Compound, Method, Remark, Result
TiAl (101)/MgTiO3 (10−14) (ilmenite structure) stack, ML-r²SCAN+rVV10, this method failed a lab check, work of separation 1.66 J m-2
CuAu(101) on BaO-ended BaZrO3(001) (cubic perovskite structure), ML-r²SCAN+rVV10 with HSE06 band edges, -, Schottky barrier to the conduction band 2.30 eV
CuTe (001) [Pmmn] deposited on Rb2TeCl6 (111) [Fm-3m], ML-r²SCAN+rVV10, this method failed a lab check, work of separation 0.23 J m-2
BAs (110) [F-43m] with a PtTe (0001) [R-3m] overlayer, ML-r²SCAN+rVV10 with HSE06 band edges, this method failed a lab check, Schottky barrier to the conduction band 1.31 eV